# Predictions of a model fitted to DFT for materials that may not exist (not first-principles results)

an ML model of a dielectric-dependent hybrid with spin–orbit coupling run on BaSn0.5Ti0.5O3/Y0.5Bi0.5Ga0.75Lu0.25O3 heterostructure (substrate: SrTiO3(001)) (remark: this method failed a lab check) finished: VBO (BaSn0.5Ti0.5O3 relative to Y0.5Bi0.5Ga0.75Lu0.25O3) = -1.34 eV
ML-HSE06 hybrid DFT run on Ti3Sb2N2 (C2/m) finished: predicted band gap Eg = 0.00 eV
ML-HSE06 with spin–orbit coupling run on InGaP (50% In)/InAlAs (6.25% In) heterostructure (substrate: InP(001)) (remark: this method failed a lab check) finished: CBO (In0.0625Al0.9375As relative to In0.5Ga0.5P) = 0.17 eV
ML-r2SCAN+rVV10 run on amorphous Zr74Ba13Bi13 oxide (remark: a learned potential made the glass) finished: energy of formation = -3.37 eV atom⁻¹